ML-r2SCAN gives NdAuGe (space group No. 186) a ⟨ε$_{2}$^inter⟩ (800–2500 nm) of 22.7.
ML-r2SCAN predicts that MgZnGa3Cu5 (space group Cm) has a ⟨ε$_{2}$^inter⟩ (800–2500 nm) of 41.4.